Neural-network predictions for real and hypothetical materials:

With ML-r²SCAN, we obtain for the (041) surface of Mg5Cr7O16 (space group C2221) an E_vac − E_VBM of 4.27 eV. With ML-r²SCAN, we obtain for a (10-10)-oriented surface of Dy2O2S (space group P63/mmc) (remark: 4f levels left out) an E_vac − E_VBM of 5.79 eV.